Machine-learning estimates, not calculations

Calculations on NdHg(110) on CoAl(110) with surrogate r2SCAN+rVV10 yield a work of separation of 2.73 J/m².
With surrogate r2SCAN+rVV10, we obtain for Pt(001)/NbSi2(0001) (remark: this method has passed no lab check, and failed one on pairs that react) a work of separation of 5.02 J/m².
With surrogate r2SCAN+rVV10, we obtain for W2B(101) on LaSF(101) (remark: this method failed a lab check: work of separation) a work of separation of 1.6 J/m².
Calculations on YRh2(110) on cubic HfO2(110) with surrogate r2SCAN+rVV10 (remark: this method failed a lab check: work of separation) yield a work of separation of 2.43 J/m².
Calculations on PrHg(100) on V3B4(001) with surrogate r2SCAN+rVV10 yield a work of separation of 3.06 J/m².
Calculations on P4/mmm NbRu(110) on P-3m1 MgI2(01-11) with surrogate r2SCAN+rVV10 (remark: this method failed a lab check: work of separation) yield a work of separation of 1.13 J/m².
With surrogate r2SCAN+rVV10, we obtain for TmAu(111) on P(010) (remark: this method failed a lab check: work of separation) a work of separation of 1.99 J/m².
Calculations on YCuO2(11-22) on InN(11-20) with surrogate r2SCAN+rVV10 yield a work of separation of 1.96 J/m².
With surrogate r2SCAN+rVV10, we obtain for Pm-3m NiAl(110) on Cmcm CrB(021) a work of separation of 4.39 J/m².
With surrogate r2SCAN+rVV10, we obtain for Pnma SrHfO3(010) on Pm-3m KMgF3(100) a work of separation of 2.07 J/m².
With surrogate r2SCAN+rVV10, we obtain for CrB(010) on HfIr3(100) a work of separation of 5.52 J/m².
With surrogate r2SCAN+rVV10, we obtain for Al(001) on SrO(001) (rock salt structure) (remark: this method failed a lab check: a work of adhesion's change between two substrates) a work of separation of 0.98 J/m².
With surrogate r2SCAN+rVV10, we obtain for Re(10-10) on Ta3AlC2(0001) a work of separation of 6.01 J/m².
Calculations on P4/nmm TmOI(001) on I-43m Li3NbO4(100) with surrogate r2SCAN+rVV10 yield a work of separation of 0.27 J/m².
With surrogate r2SCAN+rVV10, we obtain for SrPd5(10-10) on Sb(0001) a work of separation of 2.36 J/m².
Calculations on Im-3m Mo(111) on P6322 BaAl2O4(0001) with surrogate r2SCAN+rVV10 (remark: this method failed a lab check: work of separation) yield a work of separation of 1.68 J/m².
With surrogate r2SCAN+rVV10, we obtain for Mo3Ga(110) on BaTiF6(10-10) (remark: this method failed a lab check: work of separation) a work of separation of 0.76 J/m².
With surrogate r2SCAN+rVV10, we obtain for ZrPtGe(100) on ZrIr3(100) a work of separation of 5.47 J/m².
With surrogate r2SCAN+rVV10, we obtain for Li(111) on Al4C3(0001) (remark: this method failed a lab check: work of separation) a work of separation of 0.99 J/m².
With surrogate r2SCAN+rVV10, we obtain for hexagonal La(0001) on Nb5Te4(110) a work of separation of 1.71 J/m².
Calculations on Ti2AlC(0001) on Hf2Si(211) with surrogate r2SCAN+rVV10 yield a work of separation of 4.13 J/m².
With surrogate r2SCAN+rVV10, we obtain for trigonal La2O3(0001) on BeTe(111)B a work of separation of 1.23 J/m².
Calculations on FeAl3Si2(100) on Rh(100) with surrogate r2SCAN+rVV10 yield a work of separation of 5 J/m².
Calculations on Xe(111) on BaAl2O4(0001) with surrogate r2SCAN+rVV10 yield a work of separation of 0.16 J/m².
Calculations on Al3Sc(111)/RuO2(110) with surrogate r2SCAN+rVV10 (remark: this method has passed no lab check, and failed one on pairs that react) yield a work of separation of 4.2 J/m².
Calculations on Ru(10-11) on La2O2Se(0001) with surrogate r2SCAN+rVV10 (remark: this method failed a lab check: work of separation) yield a work of separation of 1.46 J/m².
Calculations on NbPd3(001) on Li(100) with surrogate r2SCAN+rVV10 yield a work of separation of 2.37 J/m².
With surrogate r2SCAN+rVV10, we obtain for P43212 Cu2S(100) on Pm-3m RbAu(110) a work of separation of 0.76 J/m².
Calculations on ThN(110) on Cu2ZnSnS4(100) with surrogate r2SCAN+rVV10 (remark: this method failed a lab check: work of separation) yield a work of separation of 2.07 J/m².
With surrogate r2SCAN+rVV10, we obtain for F-43m BN(110) on F-43m CuI(110) a work of separation of 0.36 J/m².
Calculations on NiS(11-20) on SrCN2(01-12) with surrogate r2SCAN+rVV10 (remark: this method failed a lab check: work of separation) yield a work of separation of 0.75 J/m².
Calculations on Zr5Si3(0001) on cubic ZnS(111)A with surrogate r2SCAN+rVV10 (remark: this method failed a lab check: work of separation) yield a work of separation of 2.18 J/m².